Calculated results with some random noise added

Within approximate r2SCAN, Sb migration by the interstitial mechanism in SiC [P63mc] (4H, charge +3) is found to have a ΔEm for migration in the (0 0 1) plane of 3.58 eV.
Within approximate HSE06, C on Al's site next to Si on Al's site in α-Al2O3 [R-3c] is found to have a complex binding energy for (C_Al–Si_Al) (q = +3) formed from C_Al (q = +2) + Si_Al (q = +1) (positive = bound) of -0.46 eV.
Within approximate HSE06, the vacancy-gallium pair (V_In–Ga_Zn) in InGaZnO₄ [P2/m, #10] (ordered alloy structure) (remark: Ga_Zn–v_In can rearrange into a lower defect) is found to have an E(2-/1-) - E_VBM of 1.58 eV.
Si on Ge's site next to Si on Ge's site in diamond-cubic Ge [Fd-3m] was studied in approximate HSE06, where its complex binding energy for EF at the VBM (positive = bound) equals 0.01 eV.
The vacancy-zirconium pair (V_Ga–Zr_Ga) in monoclinic Ga₂O₃ was studied in approximate HSE06 (remark: Zr_Ga–v_Ga can rearrange into a lower defect; v_Ga can rearrange into a lower defect), where its complex binding energy for neutral pair from neutral constituents (positive = bound) equals 3.29 eV.
Within approximate HSE06, the sulfur-germanium pair (S_N–Ge_Al) in 2H-AlN is found to have an E(0/2+) - E_VBM of 3.71 eV.
Within approximate HSE06, the silicon-silicon pair (Si_As–Si_As) in ZB GaAs is found to have a complex binding energy for (Si_As–Si_As) (q = 0) formed from Si_As (q = -1) + Si_As (q = -1) + 2 h⁺ (positive = bound) of -0.35 eV.
The vacancy-beryllium pair (V_N–Be_B) in BN [F4̄3m, #216] was studied in approximate HSE06, where its E(0/1+) - E_VBM equals 1.07 eV.